Estimates, from a fitted model

# ML-estimated highest phonon frequency [cm⁻¹]; ML-estimated thermal conductivity [W/(m K)]; ML-estimated average atomic volume [Å³/atom]; ML-estimated enthalpy of formation [eV atom⁻¹]
TaSe 230, 11, 18.90, -0.67
K2CrTe4 292, 0.9, 36.1, -0.64
Rb2Y2Si3Se10 465, 0.9, 28.4, -1.3
Ba3Yb2Br2O5 (I4/mmm, tetragonal) 522, 2.2, 20.5, -3.2
Cs2TlN0.98Cr0.02Cl6 649, 0.38, 31.3, -1.2
YH3(GeO2)3 2191, 1.6, 13.69, -1.7
Cd2AlCl7 (Pnma, orthorhombic) 455, 0.8, 26.5, -1.5
K2PdCl0.4Br3.6 276, 1.0, 33.2, -1.4